Rough figures, taken from calculations and perturbed at random

When a H interstitial defect paired with Ti at the Hf position in monoclinic HfO2 (P2_1/c, No. 14) is calculated with approximate HSE06 hybrid DFT, the binding energy E_b (positive = bound) for Ti(Hf)^{-} + H(i)^{+} ⇌ (Ti(Hf)–H(i))^{0} is 0.93 eV.

We ran approximate HSE06 hybrid DFT on Sn on Ga's site next to interstitial H in wurtzite GaN (P63mc) and found that its binding energy E_b (positive = bound) for Sn(Ga)^{+} + H(i)^{+} ⇌ (Sn(Ga)–H(i))^{2+} is -0.3 eV.